Crystal & Functional & Remark & Young's modulus [GPa] \\
\hline
a-As-Se-Ge-Sb (38 at.% Se, 13 at.% Ge and 5 at.% Sb, balance As) & ML-r²SCAN+rVV10 & a learned potential made the glass & 21.2 \\
amorphous Ge82Ni18 oxynitride with 6% N & ML-r²SCAN+rVV10 & a learned potential made the glass & 56 \\
Nb-B-P-Si metallic glass (19 at.% B, 16 at.% P and 4 at.% Si, balance Nb) & ML-r2SCAN & a learned potential made the glass; the modulus is about 15% above a fully relaxed glass's & 198 \\
amorphous Nb53W20La15Co12 oxide & ML-r²SCAN+rVV10 & a learned potential made the glass & 56 \\
a-SiBAlON (24.5 at.% Si, 8.2 at.% B, 8.2 at.% Al, 30.1 at.% O and 29 at.% N) & ML-r²SCAN+rVV10 & a learned potential made the glass & 147 \\
amorphous titanium zirconium zinc silicon oxide (Zr/(Ti+Zr+Zn+Si) = 0.24, Zn/(Ti+Zr+Zn+Si) = 0.23, Si/(Ti+Zr+Zn+Si) = 0.19) & ML-r²SCAN+rVV10 & a learned potential made the glass & 107 \\
Cu-W-Zr metallic glass (24 at.% W and 14 at.% Zr, balance Cu) & ML-r2SCAN & a learned potential made the glass; the modulus is about 15% above a fully relaxed glass's & 113 \\
amorphous tantalum germanium tungsten oxide (Ge/(Ta+Ge+W) = 0.33, W/(Ta+Ge+W) = 0.26) & ML-r²SCAN+rVV10 & a learned potential made the glass & 56 \\